Rough figures, taken from calculations and perturbed at random

Q: What does approximate r2SCAN give for interstitial vanadium diffusion in polar orthorhombic HfO2 [Pca2_1, no. 29] (+5 charge state)?
A: The migration barrier Em in the [0 0 1] direction is 2.09 eV.

Task: estimate the approximate HSE06 result for the La-La pair (LaZr–LaZr) in monoclinic HfO4Zr [Pc, no. 7] (ordered arrangement of the alloy atoms) (remark: La_Zr–La_Zr(0) has rearranged away from the named sites; the host may rearrange around La_Zr–La_Zr(0)).
Answer: Eb (isolated defects minus complex) for neutral defects 0.91 eV

Q: What does approximate HSE06 give for a missing In atom (VIn) in monoclinic GaInO4Zn [P2/m, no. 10] (ordered arrangement of the alloy atoms)?
A: The transition level ε(−2/−3) measured from the VBM is 1.74 eV.

Q: What does approximate HSE06 give for the Hf-Li pair (HfAl–LiAl) in AlN (remark: at or just beyond a band edge in HSE06)?
A: The transition level ε(−1/−2) measured from the VBM is 5.68 eV.

Q: What does approximate HSE06 give for interstitial O next to interstitial O in alpha-quartz SiO2 [P3221]?
A: The Eb (isolated defects minus complex) for O(i)[−1] + O(i)[−1] ⇌ (O(i)-O(i))[−2] is 1.02 eV.

Q: What does approximate HSE06 give for F on O's site next to La on Al's site in alpha-Al2O3 [R-3c] (remark: the host may rearrange around F_O–La_Al(+3))?
A: The transition level ε(+3/+2) measured from the VBM is -0.12 eV.

Task: estimate the approximate HSE06 result for the P-C pair (P(C)–C(i)) in 4H-CSi (remark: P_C–C_i(0) is lower with its parts further apart).
Answer: transition level ε(+1/0) measured from the VBM 2.09 eV

Task: estimate the approximate HSE06 result for S on C's site next to a vacancy of C in C [Fd-3m] (remark: at or just beyond a band edge in HSE06).
Answer: transition level ε(+1/0) measured from the VBM 0.03 eV

Q: What does approximate r2SCAN give for Br migration by the interstitial mechanism in SnO [P4/nmm] (tetragonal, charge -1) (remark: The lowest form's or the saddle's largest moves, in the smaller cell and then in HSE06, add up to over 0.8 Å, so HSE06's value is less sure)?
A: The migration energy in the (0 0 1) plane is 0.11 eV.

Task: estimate the approximate HSE06 result for the Al-F pair (AlSi–FO) in hafnon (HfO4Si) (remark: Al_Si–F_O(-2) has rearranged away from the named sites; the host may rearrange around Al_Si–F_O(-2); the host may rearrange around F_O(-1)).
Answer: Eb (isolated defects minus complex) for Al(Si)[−1] + F(O)[−1] ⇌ (Al(Si)-F(O))[−2] -0.29 eV

Task: estimate the approximate HSE06 result for the C-Cu pair (CAs–CuGa) in AsGa.
Answer: Eb (isolated defects minus complex) for C(As)[−1] + Cu(Ga)[0] ⇌ (C(As)-Cu(Ga))[−1] 0.1 eV

Task: estimate the approximate HSE06 result for a missing Si atom (VSi) in beta-N4Si3 (remark: v_Si can rearrange into a lower defect).
Answer: transition level ε(−2/−3) measured from the VBM 2.82 eV

Task: estimate the approximate HSE06 result for Al on Y's site next to Zr on Y's site in cubic Y2O3 [Ia-3].
Answer: Eb (isolated defects minus complex) for Al(Y)[+1] + Zr(Y)[+1] ⇌ (Al(Y)-Zr(Y))[+2] -0.17 eV

Q: What does approximate HSE06 give for C on O's site next to Si on In's site in bixbyite In2O3 [Ia-3] (remark: C_O–Si_In(+3) has rearranged away from the named sites; at or just beyond a band edge in HSE06)?
A: The transition level ε(+3/0) measured down from the CBM is -0.4 eV.

Q: What does approximate HSE06 give for the Sn-Zn pair (SnGa–ZnGa) in beta-Ga2O3?
A: The transition level ε(+2/+1) measured down from the CBM is 3.74 eV.

Q: What does approximate HSE06 give for the C-Si pair (CB–SiB) in cubic BN (remark: at or just beyond a band edge in HSE06)?
A: The transition level ε(0/−1) measured from the VBM is 6.26 eV.

Task: estimate the approximate HSE06 result for the vanadium interstitial in Si.
Answer: transition level ε(+2/+1) measured from the VBM 0.54 eV

Task: estimate the approximate HSE06 result for As(i) diffusion in rhombohedral LiO3Ta [R3c, no. 161] (+5 charge state) (remark: The lowest form's or the saddle's largest moves, in the smaller cell and then in HSE06, add up to over 0.8 Å, so HSE06's value is less sure).
Answer: E_mig for 3D diffusion 3.32 eV

Task: estimate the approximate HSE06 result for Fe on Ga's site next to P on N's site in wurtzite GaN [P63mc].
Answer: transition level ε(0/−1) measured from the VBM 2.35 eV

Q: What does approximate HSE06 give for the Ca-vacancy pair (CaLa–VO) in rhombohedral perovskite AlLaO3?
A: The transition level ε(0/−1) measured down from the CBM is 1.06 eV.

Q: What does approximate HSE06 give for the Ga-vacancy pair (GaZn–VZn) in OZn?
A: The transition level ε(0/−1) measured from the VBM is 1.06 eV.

Task: estimate the approximate HSE06 result for the Ge-Ge pair (GeZr–GeZr) in monoclinic O2Zr [P2_1/c, no. 14].
Answer: Eb (isolated defects minus complex) for neutral defects 0.49 eV

Task: estimate the approximate r2SCAN result for H(i) diffusion in SeZn (+1 charge state).
Answer: E_mig for 3D diffusion 0.09 eV

Q: What does approximate r2SCAN give for Cu(i) diffusion in orthorhombic F3Y [Pnma, no. 62] (+2 charge state, unpaired electrons: 1)?
A: The migration barrier Em in the [0 1 0] direction is 1.9 eV.